Al$_{2}$Te$_{3}$ (#36) was studied in ML-r²SCAN and r²SCAN+rVV10, where its static dielectric constant equals 9.5.

Li$_{2}$V(SO$_{4}$)F$_{3}$ (#2) was studied in ML-r²SCAN+U and HSE06, where its static dielectric constant equals 6.47.

Within ML-r²SCAN, Rb$_{2}$Zn$_{3}$CdGa$_{2}$Se$_{4}$S$_{4}$ (#1) is found to have a static dielectric constant of 9.3.

TmGeTe$_{3}$ (#31) was studied in ML-r²SCAN and r²SCAN+rVV10, where its static dielectric constant equals 13.3.